Estimates from a network trained on simulations (not calculations)

ML-DFT (r2SCAN) run on Sc2As (Ccce) finished: average volume per atom = 20 A^3/atom
ML-r2SCAN+rVV10 run on AgTeS2O8 (C2/m) finished: stiffness coefficient c44 = 17 GPa
ML-r2SCAN+rVV10 and r2SCAN run on RhOF (P3m1) finished: polaron effective mass m*_p (electron) = 2.5 m₀
ML-DFT (r2SCAN) run on V12Rh3P (Pmmm) finished: ρ × λ (best axis) = 15 ×10⁻¹⁶ Ω m²
ML-DFT (r2SCAN) run on Al2PtGa2 (R-3m) finished: g(E_F) = 0.28 per eV per atom
ML-DFT (r2SCAN) run on Ba3Na10Sb2I2O20 (C2/m) finished: energy separation to the next conduction band = 1.2 eV
ML-r2SCAN+rVV10 run on Rb2SiCl6 (Fm-3m) finished: average volume per atom = 26 A^3/atom
ML-r2SCAN+rVV10 run on Sb2S3 (C2/m), (100) surface finished: half the trace of the surface stress tensor (tensile positive) = 0.1 N/m